Machine-learning estimates, not calculations

We ran ML-estimated r2SCAN+rVV10 on Ccce AuSn4(010) on Immm V3B4(001) and found that its work of separation (WoS) is 3.1 J/m2.
We ran ML-estimated r2SCAN+rVV10 on rutile-type RuO₂ (101)/rhombohedral KDyS₂ (0001) (remark: this method failed a lab check: work of separation) and found that its work of separation (WoS) is 0.41 J/m2.
We ran ML-estimated r2SCAN+rVV10 on a film of V (110) on Ti-terminated CaTiO₃ (010) (remark: this method failed a lab check: a work of adhesion's change between two substrates) and found that its interfacial cleavage energy is 2.82 J/m2.
We ran ML-estimated r2SCAN+rVV10 on cubic TiN (100)/monoclinic Nb₂Se (001) and found that its work of separation (WoS) is 1.18 J/m2.
We ran ML-estimated r2SCAN+rVV10 on Fd-3m ZrMo2(110) on Fd-3m LaRu2(100) and found that its work of separation (WoS) is 4.55 J/m2.
When Pnnm RuSb2(101) on Fm-3m ScN(100) is calculated with ML-estimated r2SCAN+rVV10, the work of separation (WoS) is 0.89 J/m2.
When cubic Pd₃Sn (111)/rhombohedral MgB₉N (0001) is calculated with ML-estimated r2SCAN+rVV10 (remark: this method failed a lab check: work of separation), the work of separation (WoS) is 3.48 J/m2.
We ran ML-estimated r2SCAN+rVV10 on P42/mnm MnF2(100) on Cmcm Sr2Ta2O7(010) and found that its work of separation (WoS) is 0.53 J/m2.
We ran ML-estimated r2SCAN+rVV10 on C49 HfGe₂ (010)/chalcopyrite CaGeN₂ (001) (remark: this method failed a lab check: work of separation) and found that its work of separation (WoS) is 2.55 J/m2.
We ran ML-estimated r2SCAN+rVV10 on P42/mnm MgF2(110) on Pmc21 InGaN2(010) [wurtzite (10-10)] and found that its work of separation (WoS) is 0.59 J/m2.
When α-CaF₂ (110)/orthorhombic Ca₃SiO (001) is calculated with ML-estimated r2SCAN+rVV10, the work of separation (WoS) is 1.26 J/m2.
We ran ML-estimated r2SCAN+rVV10 on Pm-3n Mo3Ga(110) on Fm-3m Na2Se(110) (remark: this method failed a lab check: work of separation) and found that its work of separation (WoS) is 1.64 J/m2.